ML-r²SCAN gives monoclinic K3Y5Sc2S10O2 (C2, no. 5) a shear modulus of 33 GPa.

ML-r2SCAN+rVV10 predicts that RbNa3Se2 (P-4m2) has a predicted band gap of 2.4 eV.

ML-r2SCAN+rVV10 predicts that W (100)/monolayer GaSe has a unrelaxed work of separation of 4.6 J/m².

ML-HSE06 gives HoAl3(BO3)4 (R32) an electronic permittivity of 3.0.